Q: What does ML-r²SCAN shifted to the HSE06 gap give for LaTa3O6 (Cmc21, No. 36)?
A: The Abbe number (ν_d) is 8.

Q: What does ML-r²SCAN+rVV10 shifted to the HSE06 gap give for Na15Ce5Sm6Er4S30 (P-1, No. 2)?
A: The Abbe number (ν_d) is 26.

Q: What does ML-r²SCAN shifted to the HSE06 gap give for Cs2AgBiF6 (Fm-3m)?
A: The Abbe number (ν_d) is 34.

Task: estimate the ML-r²SCAN+rVV10 shifted to the HSE06 gap result for GeH7C6IN3F7 (P-1, No. 2).
Answer: Abbe number (ν_d) 18

Task: estimate the ML-r²SCAN shifted to the HSE06 gap result for CsBiSnO4 (P21/m, No. 11).
Answer: Abbe number (ν_d) 24

Task: estimate the ML-r²SCAN shifted to the HSE06 gap result for Sr2CeS4 (Pbam, No. 55).
Answer: Abbe number (ν_d) 7

Task: estimate the ML-r²SCAN+rVV10 shifted to the HSE06 gap result for Se4H10BeS2 (P21/c, No. 14).
Answer: Abbe number (ν_d) 20

Q: What does ML-r²SCAN+rVV10 shifted to the HSE06 gap give for C4H8Cl2ZnN8 (P21/c)?
A: The Abbe number (ν_d) is 43.